Formula	Space group	System	Method	Remark	Result
largely disordered Zr3Pt–a-Al2O3 interface	-	-	ML-r²SCAN	a learned potential made the glass	unrelaxed W_sep 3.88 J/m²
K2SbBr5	I4mm	-	ML-HSE06	-	estimated electronic band gap 3.31 eV
NpNb2Si2	I4/mmm	-	ML-r²SCAN	-	modulus of rigidity 69 GPa
amorphous SiAlOxNy (Si:Al = 84:16, O:N = 62:38)	-	-	an ML model of a learned potential	-	volumetric mass density 2.66 g/cm^3
Tl(0001)/RuB2(210) (ruthenium diboride structure) stack	-	-	ML-r²SCAN+rVV10	this method failed a lab check	W_sep 1.63 J/m²
CoIrSn4	P4/mmm	-	ML-r²SCAN	-	estimated electronic band gap 0.00 eV
Ni(001)/CuAlO2(01−12) (delafossite structure) stack	-	-	ML-r²SCAN+rVV10 with HSE06 band edges	-	barrier height ΦBn 1.86 eV
Ca3Mg4Zn8Sn8Bi16	R-3m	-	ML-r²SCAN	-	modulus of rigidity 22.0 GPa
Sr7Ta6Ti6Si4O42	P-62m	-	ML-r²SCANh	-	formation enthalpy -3.33 eV per atom
InAs1−xSbx (x = 0.0625)/Al0.6875Ga0.3125P0.25Sb0.75 heterojunction, pseudomorphic on GaAs0.75Sb0.25(001)	-	-	ML-HSE06 with spin–orbit coupling	this method failed a lab check	Ec(Al0.6875Ga0.3125P0.25Sb0.75) - Ec(InAs0.9375Sb0.0625) 0.92 eV
Ge23O7	P3m1	-	ML-PBEsol	-	modulus of rigidity 35.1 GPa
AlSi3B2As2Ir2(103) slab	Pm	-	ML-r²SCAN	-	γ_surf 1.45 J/m²
amorphous Ga0.35As0.2Te0.45	-	-	ML-r²SCAN+rVV10	a learned potential made the glass	E-modulus 31.4 GPa
Au15CdGa4	P4/mmm	-	ML-PBEsol	-	bulk modulus K 142 GPa
Pd4Cu3H3(11-20) slab	R3	-	ML-r²SCAN+rVV10	-	work function Φ 4.81 eV
SrMnS2	Cm	for T = 300 K	ML-r²SCAN	-	lattice contribution to thermal conductivity in the isotopically pure limit 1.90 W m-1 K-1
Al2RhO5	C2/c	neutral oxygen vacancy, O-rich regime	ML-r²SCAN	-	ΔEf 3.17 eV
Y3Zn7TlSn6Sb10	R3c	temperature: 300	ML-r²SCAN	-	direction-averaged phonon thermal conductivity of the isotopically pure crystal at 300 K from the Boltzmann transport equation with r2SCAN 0.65 W m-1 K-1
BaLaGaSe4	P21/m	-	ML-r²SCAN+rVV10	-	effective hole mass 0.55 m_0
La7TiW4N16(12-1) slab	Pm	-	ML-r²SCAN	-	γ_surf 1.13 J/m²
Ag(001)/BeO(10−10) (wurtzite structure) stack	-	-	ML-r²SCAN+rVV10	this method failed a lab check	W_sep 0.56 J/m²
Bi6Te3Mo2S10	Fmmm	-	ML-r²SCAN	-	estimated electronic band gap 0.00 eV
Br5RhSb2	I4/mcm	neutral bromine vacancy, Br-rich regime	ML-LDA	-	ΔEf 1.89 eV
P63/mmc Ti2AlC(0001)/Pca21 HfO2(110) interface, coincidence cell 3	-	-	ML-r²SCAN+rVV10 with HSE06 band edges	this method failed a lab check	barrier height ΦBn 1.19 eV